Formula  Space group  Theory  max. phonon frequency [1/cm]
InRbS$_2$  R-3m, #166  ML-r2SCAN+rVV10  306
Ca$_2$MgF$_6$  I4/m, #87  ML-r2SCAN+U  540